## Zr₅Ru₃ (space group I4̄2d, no. 122)
ML-r²SCAN results
estimated band gap including spin-orbit coupling: 0.00 eV

## LaThCo₄ (space group F4̄3m, no. 216)
ML-r²SCAN results
interband contribution to ε2 at 0.5 eV: 61